Predictions of a model fitted to DFT (not first-principles results):

Crystal, Space group, Case, Functional, Result
Al1 In1 Li2 S4 (1 0 0), "I-4, #82", -, ML-RPBE, E_ad of H using RPBE 0.21 eV
BaSrY4Cu2O10, P-1, (103) surface, ML-r2SCAN meta-GGA, ΔE_H* (r2SCAN) -1.26 eV
Ni2 Rh1 Sc8 (4 0 -1), "C2/m, #12", -, ML-r2SCAN meta-GGA, E_ads of CO (r2SCAN) -3.46 eV
Th3InN2, Immm, (010) surface, an ML model of the study of adsorption in HSE06 (starting from r²SCAN's structures), DFT-HSE06 adsorption energy of atomic hydrogen -0.69 eV
Mg3Zn8In, P3m1, (0001) surface, an ML model of the study of adsorption in HSE06+D4 (starting from r²SCAN's structures), adsorption energy E_ads of OH calculated using HSE06 with the D4 dispersion correction -0.84 eV
Al2V2Ni12Pt13, P-3m1, (01-11) surface, ML-RPBE, E_ad of H using RPBE -0.47 eV
Dy5 O18 S1 Y6 (1 3 -1), "P-1, #2", -, an ML model of the study of adsorption in HSE06+D4 (starting from r²SCAN's structures), adsorption energy E_ads of H2O calculated using HSE06 with the D4 dispersion correction -1.27 eV
Bi3 Nb4 Ti1 (1 1 0), "Im-3m, #229", -, an ML model of the study of adsorption in HSE06 (starting from r²SCAN's structures), E_ads of CO (HSE06) -2.43 eV